Sr4VAs4Pb2O23 in P21/m / ML-r2SCAN+U / P-wave velocity VP 4.50 km s⁻¹
Yb2Hf2O7 in Fd-3m / ML-r2SCAN shifted to the HSE06 gap / direct optical absorption onset E_onset at 1 μm⁻¹ 4.41 eV
SrLaCr2O8 in F222 / ML-r2SCAN+U shifted to the HSE06 gap / ideal solar cell efficiency η (thickness L = 0.5 μm, direct absorption) 16.8 %
LaAlCr2O6 in R3, for T = 300 K / ML-r2SCAN+U / frequency at 50% cumulative lattice thermal conductivity 67.7 cm⁻¹